Task: estimate the ML-hybrid DFT (HSE06) result for an In-site vacancy (VIn) in Co3 In1 N4 (Cm) (remark: further charges may be stable).
Answer: transition level above valence band (0/-1) 0.8 eV

Task: estimate the ML-DFT (r2SCAN) result for Sc1 Sn1 V3 W3 Y1 (C2/m).
Answer: bulk modulus 140 GPa

Task: estimate the ML-DFT (r2SCAN) result for Pt3Ga on amorphous HfO2 (remark: a learned potential made the glass; this method failed a lab check).
Answer: effective work function 4.8 eV

Task: estimate the ML-r2SCAN+rVV10 result for NiAl(110) on TiSi2(001) (C54 structure) (remark: this method failed a lab check).
Answer: work of separation 3.1 J/m²

Q: What does ML-DFT (r2SCAN) give for the (310) surface of Mn3CuGe2 (Cm)?
A: The work function is 4.4 eV.

Task: estimate the ML model of a dielectric-dependent hybrid+SOC result for PbZrO3/Y0.5Bi0.5ScO3 on SrTiO3(001) (remark: this method failed a lab check).
Answer: electron barrier from the first layer into the second 1.1 eV

Task: estimate the ML-DFT (r2SCAN) result for a neutral O-site vacancy (VO) in Hf3 Hg2 O7 Pb2 (P1) (O-rich).
Answer: formation energy 5.2 eV

Q: What does ML-HSE06+SOC give for In₀.₂₅Al₀.₂₅Ga₀.₅As₀.₇₅P₀.₂₅/AlAsSb (Sb fraction 0.625), (001) orientation, at the in-plane lattice constant of GaAs (remark: this method failed a lab check)?
A: The electron barrier from the first layer into the second is -0.2 eV.

Q: What does ML-DFT (r2SCAN) give for La6Zn14Co10HgIr (F-43m)?
A: The formation energy is -0.2 eV per atom.

Task: estimate the ML-r2SCAN+rVV10 result for the (20-1) surface of S9 Sc8 Si2 Th1 (C2/m).
Answer: surface energy 0.8 J/m²

Q: What does ML-r2SCAN+rVV10 give for Pm-3m Ti3InN(100) on Fm-3m NdS(100) (remark: this method failed a lab check)?
A: The work of separation is 1.6 J/m².

Q: What does ML-DFT (r2SCAN) give for the (101) surface of C₃₅H₂₇N₃O₂ (C2)?
A: The surface energy is 0.1 J/m².

Q: What does ML-r2SCAN+U+rVV10 give for Cd2 Cl2 O3 Te1 (P4₂nm)?
A: The formation energy is -1.3 eV per atom.

Q: What does ML-DFT (r2SCAN) give for the (001) surface of Ca3AgMg3 (Imm2)?
A: The surface energy is 0.6 J/m².

Q: What does ML-DFT (r2SCAN) give for MgRh4Ir (C2/m)?
A: The plasma frequency is 5.0 eV.

Task: estimate the ML-DFT (r2SCAN) result for Hg1 O5 P1 Rb3 (Cm).
Answer: electron effective mass 0.9 electron masses

Task: estimate the ML-r2SCAN+rVV10 and HSE06 result for Ag1 Cd5 Cl12 (C2/m).
Answer: static dielectric constant 7

Q: What does ML-DFT (r2SCAN) give for the (100) surface of Cl1 Dy1 O4 Te1 (P2₁/c) (remark: 4f levels left out)?
A: The ionization energy is 8.4 eV.

Q: What does ML-DFT (r2SCAN) give for Ag2 Au1 Hf1 Pd9 Sc7 (P2₁/c)?
A: The bulk modulus is 126 GPa.

Q: What does ML-r2SCAN with HSE06 band edges give for an Y interstitial (Yᵢ) in O5 Y2 Zr1 (C2/c) (Δμ at the growth limit of lowest defect ΔHf) (remark: further charges may be stable)?
A: The formation energy with Fermi level in mid gap is -1.0 eV.

Task: estimate the ML-DFT (r2SCAN) result for F6 Ge1 Li1 Na1 (P312).
Answer: electron effective mass 0.7 electron masses

Q: What does ML-r2SCAN and HSE06 give for F8 Si1 Zn2 (C2/m)?
A: The electronic permittivity is 2.1.

Task: estimate the ML-r2SCAN+rVV10 result for Rb5CsH6 (C2/m).
Answer: electron effective mass 0.5 electron masses

Task: estimate the ML-DFT (r2SCAN) result for amorphous Si85Co15 oxide (remark: a learned potential made the glass).
Answer: formation energy -2.8 eV/atom

Task: estimate the ML-DD-RSH-CAM with spin-orbit coupling result for Hg1 P2 Sr2 (Cmc2₁).
Answer: estimated band gap 1.1 eV

Task: estimate the ML-hybrid DFT (HSE06) result for MgBe4Sn2SO11 (P-1).
Answer: static dielectric constant 11

Task: estimate the ML-RPBE result for the (210) surface of As1 Hf1 Ni1 (Pnma).
Answer: adsorption energy of CO by RPBE -1.3 eV

Q: What does ML-DD-r2SCANH with spin-orbit coupling give for MgZnIn2GeTe3 (Pc)?
A: The estimated band gap is 1.3 eV.

Q: What does ML-r2SCAN+rVV10 give for Pnma NiGe(101) on Pnma NiSi(111) (remark: this method failed a lab check)?
A: The work of separation is 3.3 J/m².

Q: What does ML-HSE06+SOC give for In0.9375Al0.0625As0.875Sb0.125/In0.3125Ga0.6875As0.1875Sb0.8125 on GaSb(001) (remark: this method failed a lab check)?
A: The hole barrier from the first layer into the second is -0.4 eV.

Q: What does ML-DFT (r2SCAN) give for Hf3 In8 Ta3 W1 Zn1 (Pma2)?
A: The bulk modulus is 121 GPa.

Q: What does ML-hybrid DFT (HSE06) give for Ag2 Ba1 Se1 Sn1 Te3 (P1)?
A: The estimated band gap is 0.6 eV.